Properties predicted by machine learning for known or invented materials (not simulated directly).

[ML-DFT (r2SCAN)] zirconium cobalt ruthenium boride (ZrCoRu₂B) [P4/mmm, tetragonal]: CIELAB lightness = 76.4